formula & space group & system & theory & remark & result \\
\hline
ScSn$_2$ deposited on InAlAs$_2$(001) & - & - & ML-r2SCAN with HSE06 band edges & this method failed a lab check & Schottky barrier height for electrons 0.21 eV \\
monoclinic MnIn(BF$_4$)F$_2$ & C2, monoclinic & - & ML-r2SCAN+U & - & enthalpy of formation -2.70 eV/atom \\
triclinic Zr$_3$O$_7$ & P$\bar{1}$, triclinic & neutral O vacancy defect, oxygen-rich environment & ML-r²SCAN & - & energy of formation 1.24 eV \\
film of InSb(111)A [F$\bar{4}$3m] on Mn$_3$Ga(001) [I4/mmm] & - & - & ML-r2SCAN+rVV10 & this method failed a lab check & work of separation (WoS) 2.01 J/m² \\
monoclinic Sc$_3$TaSbN(001) surface & C2/m, monoclinic & - & ML-r²SCAN & - & work function Φ 3.45 eV \\
tetragonal YFeS$_3$Ge & I4mm, tetragonal & - & ML-r²SCAN & - & ħω_p 1.74 eV \\
Sc2WO6 & P-31m & (11-20) surface, from the bulk band edges & ML-r²SCAN & - & VBM depth below vacuum 7.48 eV \\
hexagonal PrO(NO$_3$) & P$\bar{6}$2c, hexagonal & (21$\bar{3}$0) facet & ML-r2SCAN+rVV10 & - & surface energy γ 0.63 J/m² \\